{"formula": "WOI2", "sg": "Pmmn", "xc": "ML-r²SCAN+U+rVV10", "shear modulus [GPa]": 23}
{"formula": "MoW18NS34", "sg": "No. 156", "xc": "ML-r²SCAN+rVV10", "shear modulus [GPa]": 44}
{"formula": "AgMgF6", "sg": "No. 2", "xc": "ML-r²SCAN+U", "shear modulus [GPa]": 25}
{"formula": "Os2NdSi2B", "sg": "No. 71", "xc": "ML-r²SCAN", "shear modulus [GPa]": 106}
{"formula": "Mn2Fe3P3", "sg": "No. 160", "xc": "ML-r²SCAN", "shear modulus [GPa]": 77}
{"formula": "CrY2Ba3O9", "sg": "No. 164", "xc": "ML-r²SCAN", "shear modulus [GPa]": 69}
{"formula": "ScInSb2O6", "sg": "No. 26", "xc": "ML-r²SCAN", "shear modulus [GPa]": 45}
{"formula": "GaPdNiBa", "sg": "No. 150", "xc": "ML-r²SCAN", "shear modulus [GPa]": 20}
{"formula": "Al3Au4Sc2", "sg": "No. 64", "xc": "ML-r²SCAN", "shear modulus [GPa]": 40}
{"formula": "H3ZnIn", "sg": "No. 198", "xc": "ML-r²SCAN", "shear modulus [GPa]": 9}
{"formula": "IrLiSiO4", "sg": "No. 62", "xc": "ML-r²SCAN", "shear modulus [GPa]": 75}
{"formula": "Pd5ZnIn4", "sg": "P4/mmm", "xc": "ML-r²SCAN", "shear modulus [GPa]": 34}
{"formula": "Ba3Ca3Ge8Pd4Pt4", "sg": "No. 1", "xc": "ML-r²SCAN", "shear modulus [GPa]": 29}
{"formula": "W6SeS16", "sg": "No. 81", "xc": "ML-r²SCAN+rVV10", "shear modulus [GPa]": 21}
{"formula": "Hg3Sc2C3", "sg": "No. 194", "xc": "ML-r²SCAN", "shear modulus [GPa]": 42}
{"formula": "GaZn2Ca8", "sg": "No. 8", "xc": "ML-r²SCAN", "shear modulus [GPa]": 13}